Y2Au/CdS(000-1)
functional: ML-r2SCAN with HSE06 band edges
remark: this method failed a lab check
electron injection barrier: -0.05 eV

LaIr2/AlSb(001)
functional: ML-r2SCAN with HSE06 band edges
remark: this method failed a lab check
electron injection barrier: 0.78 eV

Pd3P on AlGaN2(0001)
functional: ML-r2SCAN with HSE06 band edges
remark: this method failed a lab check
electron injection barrier: 1.92 eV

TaV2/3C-SiC(001)
functional: ML-r2SCAN with HSE06 band edges
remark: this method failed a lab check
electron injection barrier: 0.31 eV

Er2Pt/diamond(110)
functional: ML-r2SCAN with HSE06 band edges
remark: this method failed a lab check; 4f levels left out
electron injection barrier: 4.22 eV

Ta2Co/Si(110)
functional: ML-r2SCAN with HSE06 band edges
remark: this method failed a lab check
electron injection barrier: 0.50 eV

Ti3AlC2 on AlN(000-1)
functional: ML-r2SCAN with HSE06 band edges
remark: this method failed a lab check
electron injection barrier: 0.48 eV

RhTe2/Ge(111)
functional: ML-r2SCAN with HSE06 band edges
remark: this method failed a lab check
electron injection barrier: 0.60 eV

ScNiSi on InAs(001)
functional: ML-r2SCAN with HSE06 band edges
remark: this method failed a lab check
electron injection barrier: -0.52 eV

LaH2/β-Ga2O3(-201)
functional: ML-r2SCAN with HSE06 band edges
remark: this method failed a lab check
electron injection barrier: -0.27 eV

CaAu5/β-Ga2O3(100)
functional: ML-r2SCAN with HSE06 band edges
remark: this method failed a lab check
electron injection barrier: 0.33 eV

PtAl2/6H-SiC(000-1)
functional: ML-r2SCAN with HSE06 band edges
remark: this method failed a lab check
electron injection barrier: 1.24 eV